# Surrogate-model predictions for real and hypothetical materials (not simulated directly)

PdCu3 on a ZnO(0001) substrate
functional: ML-r2SCAN with HSE06 band edges
remark: this method failed a lab check
n-type barrier height: 0.45 eV

Tl2Zn4CdS6 (space group C2/m)
functional: ML-r²SCAN
electron band mass: 0.46 m₀

LiPd2Zr (space group I4/mmm)
functional: ML-r²SCAN
room-temperature resistivity: 13.8 μΩ-cm

GaSb/Al0.375Ga0.625As0.0625Sb0.9375 interface (substrate: InP(001))
functional: ML-HSE06 + spin-orbit coupling
remark: this method failed a lab check
barrier height for electrons going from GaSb to Al0.375Ga0.625As0.0625Sb0.9375: 0.04 eV

Ba3La6Fe2WO17 (space group P21)
functional: ML-r2SCAN, averaged at 300 K, over all directions
mean hole effective mass m_h*: 24.7 m₀

a-Ga0.95Ca0.05O0.402N0.715
functional: ML-r2SCAN+rVV10
remark: a learned potential made the glass
elastic modulus (E): 135 GPa

Zn5CN2 (111) surface (space group C222)
functional: ML-BEEF-vdW, on RPBE's structures
ΔE_ads of H* (DFT, BEEF-vdW): -0.57 eV

C13H8O3S (space group C2/c)
functional: ML-r2SCAN+rVV10
bulk modulus B_0: 13.2 GPa

SrNbWO6 (space group Cm)
functional: ML-r²SCAN
remark: without LO-TO splitting
highest Γ-point phonon frequency: 851 cm⁻¹

MnFeB4 (space group Cmmm), (010) surface
functional: ML-r²SCAN
work function Φ: 4.69 eV

YTePtCl4F (space group I-4m2)
functional: ML-r2SCAN+rVV10
Tr(κ_L)/3 of the isotopically pure material at 300 K (BTE, r2SCAN functional): 2.02 W/m·K

Na4GaO4 (space group P-1)
functional: ML-r2SCAN+U and HSE06
high-frequency dielectric constant: 2.56

BaTiO3/AgSbO3 interface (substrate: Ba0.5Sr0.5TiO3(001))
functional: an ML model of a dielectric-dependent hybrid + spin-orbit coupling
remark: this method failed a lab check
barrier height for holes going from BaTiO3 to AgSbO3: -0.33 eV

TaNiGa (space group F-43m)
functional: ML-r²SCAN
G-modulus: 103 GPa

Mg5Pd9Pt4Au18 (space group Pm)
functional: ML-r²SCAN
estimated electronic band gap: 0.00 eV

NaPbB5O9 (space group P21/c), Mg-on-Na substitution, in the growth that favours it most
functional: ML-r2SCAN with HSE06 band edges
remark: further charges may be stable
midgap formation energy: 0.88 eV

amorphous Ge33Si26S41
functional: ML-HSE06
remark: a learned potential made the glass
estimated band gap E_g excluding band-tail states: 2.03 eV

NaSc2TlBr8 (space group P-1), at 300 K
functional: ML-r2SCAN+rVV10
lattice thermal conductivity κ_pure of isotopically pure material: 0.38 W/m·K

Sr3Ga11Co3Cu2Pt (space group P-6m2)
functional: ML-r²SCAN
G-modulus: 42.3 GPa

K3BP2 (110) surface (space group C2/c), from the bulk band edges
functional: ML-r2SCAN+rVV10
E_vac − E_VBM: 3.18 eV

Ca4Co3Ni2Pb6Br30 (space group P21/c)
functional: ML-HSE06
high-frequency dielectric constant: 4.24

bilayer Sb2OS2
functional: ML-r2SCAN+rVV10
remark: this method failed a lab check
W_sep: 0.345 J/m2

ordered Mg0.25Zn0.75Te (space group I-42m), interchange of one Zn atom and one Mg atom, charge: 0
functional: ML-r2SCAN+rVV10
formation energy of a close antisite pair: -0.06 eV

In0.6875Al0.0625Ga0.25As0.625P0.375/AlSb0.75P0.25 interface (substrate: InP(110))
functional: ML-HSE06 + spin-orbit coupling
remark: this method failed a lab check
barrier height for electrons going from In0.6875Al0.0625Ga0.25As0.625P0.375 to AlP0.25Sb0.75: 0.58 eV

Rb2LiLaCl6 (space group Fm-3m)
functional: ML-r2SCAN+rVV10
bulk modulus B_0: 25.1 GPa

monolayer SnSe on a Pt(110) electrode
functional: ML-r2SCAN+rVV10 with HSE06 band edges
remark: this method failed a lab check
n-type barrier height: 0.68 eV

amorphous Zr41Ge39Si20 oxide
functional: ML-r2SCAN+rVV10
remark: a learned potential made the glass
mass density: 4.20 g/cc

GaAs/In0.5Al0.3125Ga0.1875P interface (substrate: GaAs(001))
functional: ML-HSE06 + spin-orbit coupling
remark: this method failed a lab check
barrier height for holes going from GaAs to In0.5Al0.3125Ga0.1875P: 0.65 eV

amorphous Co57Zr43 oxynitride with 47% N
functional: ML-r2SCAN+rVV10
remark: a learned potential made the glass
mass density: 5.70 g/cc

fcc Co, dilute Pt dopant
functional: ML-r²SCAN
solution energy relative to the elemental solute: -0.08 eV

Ge/Ga0.6875Al0.3125As interface (substrate: Si0.09375Ge0.90625(110))
functional: ML-HSE06 + spin-orbit coupling
remark: this method failed a lab check
barrier height for holes going from Ge to Al0.3125Ga0.6875As: 0.80 eV

Ni2Au4Zr (space group I4/mmm)
functional: ML-r²SCAN
unscreened plasma frequency ω_p from the r²SCAN functional: 4.06 eV